Q: What does ML-hybrid DFT (HSE06) give for RbCdNO₃Cl₂ (space group P6₃/mmc)?
A: The estimated band gap is 5.21 eV.

Q: What does ML-r2SCAN with HSE06 band edges give for a Pt-for-P substitution in γ-MnP₄ (remark: further charges may be stable)?
A: The (0/-) level relative to the valence band maximum is 1.03 eV.

Task: estimate the ML-r2SCAN+rVV10 result for orthorhombic Ag₂GeS₃(110) with a GaSe(0001) [P6₃/mmc] overlayer (remark: this method failed a lab check).
Answer: work of separation per unit area 0.21 J/m^2

Q: What does ML-DFT (r2SCAN) give for Pt3Si on amorphous HfSiO4 with 7 O/nm² between them (remark: a learned potential made the glass)?
A: The work per unit area to separate the interface without relaxation is 1.91 J/m^2.